# Values estimated by a neural network (not simulated directly)

Zr3HfGeSi7 (space group Pmm2) by ML-r²SCAN -> interband contribution to ε_2 at 1 eV 30
Sr5Sb3H (space group P63/mcm) by ML-r²SCAN+rVV10 shifted to the HSE06 gap -> index of refraction at 589 nm for light polarized perpendicular to the c-axis 3.7